Output of a DFT surrogate for known or invented materials

We ran ML-r²SCAN on amorphous Ni68P20Y12 (remark: a learned potential made the glass; the modulus is about 15% above a fully relaxed glass's) and found that its elastic modulus is 111 GPa.

We ran ML-r²SCAN+rVV10 on amorphous Sb25As22Si11Se42 (remark: a learned potential made the glass) and found that its elastic modulus is 19 GPa.

When amorphous Ta45Al32Zr23 oxide is calculated with ML-r²SCAN+rVV10 (remark: a learned potential made the glass), the elastic modulus is 114 GPa.

We ran ML-r²SCAN+rVV10 on Sn–Hf–O glass (25.7 at.% Sn, 7.7 at.% Hf and 66.7 at.% O) (remark: a learned potential made the glass) and found that its elastic modulus is 133 GPa.

When amorphous N94Mg6 oxynitride with 12% N is calculated with ML-r²SCAN+rVV10 (remark: a learned potential made the glass), the elastic modulus is 38 GPa.

We ran ML-r²SCAN on amorphous Co77Nb16Y7 (remark: a learned potential made the glass; the modulus is about 15% above a fully relaxed glass's) and found that its elastic modulus is 132 GPa.

We ran ML-r²SCAN+rVV10 on CuSiH glass (atomic ratio Cu:Si:H = 37:33:30, ρ = 2.366 g/cm³) (remark: a learned potential made the glass) and found that its elastic modulus is 111 GPa.

When Al–P–Ta–B–O glass (22.5 at.% Al, 6.1 at.% P, 4.6 at.% Ta, 2.5 at.% B and 64.3 at.% O) is calculated with ML-r²SCAN+rVV10 (remark: a learned potential made the glass), the elastic modulus is 107 GPa.

We ran ML-r²SCAN+rVV10 on Sc–La–Ta–Nb–O glass (12.2 at.% Sc, 9.4 at.% La, 7.3 at.% Ta, 5.9 at.% Nb and 65.3 at.% O) (remark: a learned potential made the glass) and found that its elastic modulus is 100 GPa.

When AgSiSeS glass (atomic ratio Ag:Si:Se:S = 27:32:18:23) is calculated with ML-r²SCAN+rVV10 (remark: a learned potential made the glass), the elastic modulus is 44 GPa.

When amorphous Si58Zn42 oxide is calculated with ML-r²SCAN+rVV10 (remark: a learned potential made the glass), the elastic modulus is 67 GPa.

We ran ML-r²SCAN on amorphous Ta41Co39B20 (remark: a learned potential made the glass; the modulus is about 15% above a fully relaxed glass's) and found that its elastic modulus is 200 GPa.

When GeSbPTe glass (atomic ratio Ge:Sb:P:Te = 23:12:16:49) is calculated with ML-r²SCAN+rVV10 (remark: a learned potential made the glass), the elastic modulus is 25 GPa.

We ran ML-r²SCAN+rVV10 on amorphous Si55Ta32B13 oxynitride with 50% N (remark: a learned potential made the glass) and found that its elastic modulus is 130 GPa.

When Sr–Ca–O glass (39.5 at.% Sr, 10.5 at.% Ca and 50 at.% O) is calculated with ML-r²SCAN+rVV10 (remark: a learned potential made the glass), the elastic modulus is 53 GPa.

When GePSe glass (atomic ratio Ge:P:Se = 66:3:31) is calculated with ML-r²SCAN+rVV10 (remark: a learned potential made the glass), the elastic modulus is 50 GPa.